Rough figures, taken from calculations and perturbed at random

{"formula": "hexagonal La2O3", "sg": "#164", "case": "Si(La)–Zr(La) pair", "xc": "approximate HSE", "remark": "the host may rearrange around Si_La–Zr_La(0)", "(2+/0) thermodynamic transition level above the valence band edge [eV]": 4.16}
{"formula": "zinc-blende BN", "case": "C(N)–Si(B) pair", "xc": "approximate HSE", "(+/0) thermodynamic transition level above the valence band edge [eV]": 0.1}
{"formula": "w-AlN", "case": "Ge(Al)–Li(Al) pair", "xc": "approximate HSE", "(+/0) thermodynamic transition level above the valence band edge [eV]": 1.17}
{"formula": "monoclinic HfO2", "sg": "P21/c", "case": "S on O's site next to Si on Hf's site", "xc": "approximate HSE", "remark": "a level of S_O–Si_Hf may be missing", "association energy (neutral defects, energy cost of separating the pair) [eV]": 1.58}
{"formula": "4H-SiC", "sg": "#186", "case": "F(C)–Ti(Si) pair", "xc": "approximate HSE", "association energy (F(C)^{3+} + Ti(Si)^{0} -> (F(C)–Ti(Si))^{3+}, energy cost of separating the pair) [eV]": 0.5}
{"formula": "monoclinic Ga2O3", "case": "C(O)–Ga(i) pair", "xc": "approximate HSE", "association energy (C(O)^{0} + Ga(i)^{+} -> (C(O)–Ga(i))^{+}, energy cost of separating the pair) [eV]": 3.46}
{"formula": "wurtzite GaN", "case": "B(Ga)–C(N) pair", "xc": "approximate HSE", "association energy (B(Ga)^{0} + C(N)^{-} -> (B(Ga)–C(N))^{-}, energy cost of separating the pair) [eV]": 0.13}
{"formula": "rhombohedral YOF", "sg": "#166", "case": "diffusion of Y-site Si via Y vacancies, rhombohedral, doubly negative", "xc": "approximate HSE", "migration energy for two-dimensional diffusion in the (0 0 1) plane [eV]": 3.33}